Estimated by a model fitted to DFT

1. corundum aluminum(III) oxide, N_i diffusion, q = +1: estimated r2SCAN meta-GGA migration barrier 2.75 eV
2. 4H-carborundum, S substitutional on C adjacent to an interstitial Fe atom: surrogate HSE06 hybrid DFT binding energy (positive if they attract) (S_C(0) + Fe_i(0) → S_C–Fe_i(0)) 0.57 eV
3. HfO2 (hafnium(IV) oxide) in Pca2_1, As substitutional on Hf adjacent to a P substitutional on O: estimated HSE06 hybrid DFT binding energy (positive if they attract) (As_Hf(-3) + P_O(-1) → As_Hf–P_O(-4)) 0.45 eV